The numbers that follow are not calculations or measurements: all are machine-learned estimates of what the specified method would give. Some random noise has been added.

Here the segregation energy for one Ni atom in an interstitial position located at the silicon(001)/Y5Ge3 boundary (remark: an idealized interface) is given by surrogate r²SCAN as -0.79 eV.
We consider interstitial Co at an interface site in the indium (body-centred tetragonal)/silicon(110) stack (remark: an idealized interface), for which the surrogate r²SCAN segregation energy per atom (most stable interface position minus a position inside the semiconductor) is -1.62 eV.
With exchange and correlation described by surrogate HSE06, the interstitial detachment energy (cost of moving the added interstitial far from the cluster, all species neutral) for diamond cubic Si (Fd-3m) containing the Al_i defect attached to a vacancy whose nearest neighbours include three N is 2.6 eV.
Note that the surrogate r²SCAN interface segregation energy (referenced to the dopant inside the semiconductor, negative if the best interface site attracts it) for an interface between Pd2Ge and germanium(111) containing a single Ag interstitial (remark: an idealized interface) is -1.84 eV.
In the surrogate r²SCAN description of an interstitial B atom at an interface site in the a-HfO2/silicon(001) stack (remark: an idealized interface; a learned potential made the glass), the segregation energy (negative when the best interface site is more stable than a site inside the semiconductor) is -1.9 eV.
If you need the relaxed separation work (lower of the values for leaving the impurity on the film or on the substrate) for chromium(110) on rutile-type titanium dioxide (100) with S at 12.3 atoms per nm² where the two meet (remark: this method failed a lab check: a work of adhesion's change between two substrates), surrogate r2SCAN+rVV10 gives 0.3 J/m^2.
Note on titanium trialuminide on silicon(001) with Na at an interstitial site at the interface (remark: an idealized interface): segregation energy (negative when the best interface site is more stable than a site inside the semiconductor) with surrogate r²SCAN is -0.6 eV.
Our surrogate HSE06 estimate of the pairing energy (neutral defects, positive = bound) for the gold-silicon pair (Au_Ga–Si_Zn) in InGaZnO4 (P2/m, no. 10, ordered alloy structure) is 2.70 eV.
The value we adopt for the surrogate HSE06 Eb (positive if bound) for neutral defects of Li on C's site next to S on C's site in C (Fd-3m) is 7.2 eV.
The incremental binding energy (separate cluster and interstitial minus the combined complex, all neutral) that surrogate HSE06 assigns to the Ta interstitial added to a vacancy with one C on neighbouring lattice sites in Si-I is 4.51 eV.
For the relaxed separation work (lower of the values for leaving the impurity on the film or on the substrate) for the nickel(001)/PdCoO2(01-12) junction incorporating Si at 10.9 atoms per nm² (remark: not checked against measurements), the surrogate r²SCAN value is 2.6 J/m^2.
With surrogate HSE06, the binding energy (energy released when two neutral defects form a neutral pair) for a single O adatom adjacent to one vanadium atom adsorbed on the sheet in tungsten diselenide monolayer is about 3.4 eV.
For an overlayer of tantalum(110) on C54-type titanium disilicide (010) with a sheet density of 1.0e15 Cl atoms per cm² at the buried interface (remark: not checked against measurements), the separation energy per unit area (after relaxation, impurity kept on the side that minimizes the energy) at the surrogate r²SCAN level of theory is about 0.1 J/m^2.
This section concerns the interface between gold(111) and BaO-terminated barium zirconate (001) containing F at a coverage of 0.58 ML (remark: not checked against measurements), whose work of separation after relaxation in surrogate r²SCAN is 0.47 J/m^2.
Note that the surrogate HSE06 binding energy (positive if they attract) (between neutral defects) for a vacancy–Ru defect pair (V_Ge–Ru_i) in Ge is 3.5 eV.
For the work of separation (relaxed, with the impurity staying on whichever surface gives the lower energy) of strontium(111) on Al-terminated Ti2AlC(0001) with 9.6 atoms of B per square nanometre trapped beneath the film (remark: this method has passed no lab check, and failed one on pairs that react), surrogate r2SCAN+rVV10 yields 2.1 J/m^2.
